Estimated by a model fitted to DFT

compound	space group	system	method	result
zinc-blende InP	F-43m	1NN complex of a single As atom replacing In with N substituting for P	ML-HSE06	energy released by the reaction As_In(0) + N_P(0) → As_In–N_P(0) 0.62 eV
HfZrO4	Pc	Ti substituting for Hf beside a Ge_Zr substitution, an ordered alloy	estimated HSE06	fixed-charge binding energy (q = +1) 0.23 eV
bixbyite In2O3	-	N on O's site next to S on O's site	estimated HSE06	binding energy in the neutral charge state 0.49 eV
wurtzite GaN	P63mc	Li_Ga-Cl_i complex	ML-HSE06	pair binding energy (Li_Ga(0) + Cl_i(+1) → Li_Ga–Cl_i(+1)) 2.06 eV
wurtzite AlN	-	Li-on-Al substitution next to As on the Al sublattice	ML-estimated HSE06	neutral binding energy 5.75 eV
quartz (SiO2)	P3221	Zn on Si's site next to interstitial K	ML-estimated HSE06	equilibrium binding energy at the conduction band's bottom 0.24 eV
monoclinic ZrO2	-	Be on Zr's site next to In on Zr's site	ML-predicted HSE06	pair binding energy (Be_Zr(+1) + In_Zr(+1) → Be_Zr–In_Zr(+2)) 1.06 eV
SiGe, ordered as zinc blende (the real alloy is random)	-	Au on Ge's site next to interstitial Ni	ML-predicted HSE06	binding energy (attraction positive) for Au_Ge(-2) + Ni_i(0) → Au_Ge–Ni_i(-2) 0.6 eV
wurtzite ZnO	-	V_Zn-Cl_i pair	ML-predicted HSE06	binding energy (positive if they attract) (v_Zn(-2) + Cl_i(+1) → v_Zn–Cl_i(-1)) 2.58 eV
beta-Si3N4	P63/m	N on Si's site next to interstitial H	ML-HSE06	binding energy (positive if they attract) (N_Si(0) + H_i(+1) → N_Si–H_i(+1)) 1.26 eV
2H-MoS2	-	Ge substituting for Mo next to a Na atom at an interstitial site	estimated HSE06	binding energy with the Fermi level at the valence band's top 0.25 eV
c-BAs	-	Si on B's site next to interstitial O	ML-HSE06	fixed-charge binding energy (q = +1) 0.09 eV
c-BN	-	1NN complex of a vacancy on the B sublattice with Ba substituting for B	ML-HSE06	fixed-charge binding energy (q = -3) 1.5 eV
Si2N2O	Cmc21	nearest-neighbour configuration of substitutional Ag on the Si site and the Y-on-Si substitution	ML-predicted HSE06	stabilization energy of the pair in Ag_Si(0) + Y_Si(+1) → Ag_Si–Y_Si(+1) 1.17 eV
α-Al2O3	-	interstitial N paired with Sc on the Al sublattice at nearest-neighbour distance	ML-predicted HSE06	association energy for Sc_Al(0) + N_i(0) → Sc_Al–N_i(0) 0.4 eV
anatase (TiO2)	-	N at an O site next to a Fe atom at an interstitial site	ML-estimated HSE06	defect-pair binding energy for N_O(+5) + Fe_i(+3) → N_O–Fe_i(+8) -1.41 eV
zinc-blende GaP	F-43m	single Cd atom replacing Ga next to C at an interstitial site	estimated HSE06	complex binding energy with E_F at the conduction band's bottom -0.61 eV
monoclinic HfO2	P21/c	substitutional tungsten on the hafnium sublattice next to a C_i interstitial	ML-HSE06	energy released by the reaction W_Hf(0) + C_i(0) → W_Hf–C_i(0) 1.47 eV
silicon	-	first-neighbour pair formed by the P-on-Si substitution and the H_i defect	ML-HSE06	complex binding energy for total charge +2 -0.48 eV
rhombohedral LaAlO3	-	Li on the La sublattice as a nearest neighbour of a single N atom replacing O	ML-predicted HSE06	neutral complex dissociation energy 1.93 eV
A-type La2O3	-	Sn_La-Te_O pair	estimated HSE06	complex binding energy, Sn_La(+1) + Te_O(+6) → Sn_La–Te_O(+7) 0.27 eV
In0.5Ga0.5As, with In and Ga in alternate (001) planes (the real alloy is mostly random)	-	complex of substitutional Ca on the In site and the Sc_In substitutional defect at nearest-neighbour separation	surrogate HSE06	binding energy of the -1 complex -0.02 eV
rock-salt MgO	-	Nb on the Mg sublattice directly beside a single Al atom replacing Mg	ML-estimated HSE06	binding energy (attraction positive) for Al_Mg(+1) + Nb_Mg(0) + e⁻ → Al_Mg–Nb_Mg(0) 0.39 eV
β-Ga2O3	-	empty O lattice site adjacent to the Mo_Ga substitutional defect	ML-predicted HSE06	neutral-state association energy 0.4 eV